Predictions of a model fitted to DFT for real and hypothetical materials (not simulated directly)

Calculations on Ni migration by the interstitial mechanism in Y2Ni5Cu5 in Pmmm (path: the easiest) with ML-r2SCAN on a learned potential's paths yield a migration barrier of 0.56 eV. Calculations on the Ta2Ge3(150) surface in Cmce with ML-r²SCAN yield a WF of 4.44 eV. Calculations on the RbTaO2F(10-10) surface in P3_121 with ML-r²SCAN yield a γ_surf of 0.66 J m⁻². With ML-r2SCAN+U, we obtain for HfSnPt4O12 in P-31m a formation energy of -1.38 eV atom⁻¹. Calculations on amorphous Hf70Co23La7 oxide with ML-r2SCAN with HSE06's shift (remark: a learned potential made the glass; this method failed a lab check) yield a predicted optical band gap (Tauc) of 4.46 eV. Calculations on a solid solution of magnesium in molybdenum at a temperature of 500 K with ML-r²SCAN yield a segregation free energy at grain boundaries (ΔF_seg) of -0.54 eV. Calculations on the interchange of one La atom and one Po atom in LaCrPoO6 in P-31c (charge: 0) with ML-r²SCAN yield an antisite pair formation energy (nearby sites) of 1.94 eV. Calculations on CoTaO5 in P2_1 with ML-r2SCAN+U+rVV10 yield a predicted bandgap of 0.79 eV. Calculations on cubic ZrO2(111) on top of AlAsO4(0001) with ML-r2SCAN+rVV10 (remark: this method failed a lab check) yield an ideal work of separation of 1.50 J m⁻². With ML-r²SCAN, we obtain for TiRh3/SiGe(110) an interfacial energy γ of -0.70 J m⁻². Calculations on a nitrogen substitutional on selenium in magnesium selenide in P6_3mc with ML-HSE06 (remark: further charges may be stable) yield a (0/+) donor level above the valence band of 0.49 eV. Calculations on CuZr2N3 in Pnma with ML-r²SCAN yield a predicted bandgap of 0.67 eV. Calculations on the Ba5In4Te4Se7(010) surface in Imm2 with ML-r2SCAN+rVV10 yield a γ_surf of 0.45 J m⁻². Calculations on a-SiGaPOx (Si:Ga:P = 56:34:10) with ML-r2SCAN+rVV10 (remark: a learned potential made the glass) yield a formation energy E_f of -2.57 eV atom⁻¹. With ML-r2SCAN+rVV10 with HSE06 band edges, we obtain for the Zr-terminated SrZrO3(010) (orthorhombic perovskite structure)–Al(001) interface an electron Schottky barrier of 1.26 eV. With ML-r²SCAN, we obtain for MnSi on β-Ga2O3(001) an interfacial energy γ of 2.27 J m⁻². Calculations on hexagonal CdSe(10-10) deposited on ScPtSb(100) with ML-r2SCAN+rVV10 with HSE06 band edges yield a valence band discontinuity ΔE_v (positive if higher in CdSe) of -1.77 eV. With ML-r2SCAN+rVV10, we obtain for Nb(110) on top of LaCuO2(01-12) (remark: this method failed a lab check) an ideal work of separation of 2.01 J m⁻². With ML-RPBE, we obtain for the TaCu5Zn4(101) surface in P4/mmm a N adsorption energy (RPBE) of -0.96 eV. Calculations on Ta3NbSeS7 in R3m with ML-r2SCAN+rVV10 yield a bare plasma frequency ω_pl of 2.01 eV. Calculations on AlInAs2(100) [zincblende (110)] deposited on YCuO2(11-22), lattice match 2 with ML-r2SCAN+rVV10 with HSE06 band edges yield a valence band discontinuity ΔE_v (positive if higher in AlInAs2) of 1.27 eV. With ML-r²SCAN, we obtain for the interchange of one Be atom and one Hg atom in Hg2BeZnS4 in I-42m (charge: 0) an antisite pair formation energy (nearby sites) of 0.07 eV. Calculations on the tungsten disulfide(100) surface in Pna2_1 with ML-r2SCAN+U yield a valence band maximum below the vacuum level of 5.59 eV. With ML-r2SCAN+U, we obtain for K3Li6Ni3MoO14 in I4/mcm (remark: without LO-TO splitting) a highest Γ-point phonon frequency of 830 cm^-1.